Machine-learning estimates for materials that may not exist (not calculations)

[ML-r2SCAN] Ni₂Ga₃ on AlSb(110): interfacial energy σ = 0.9 J/m2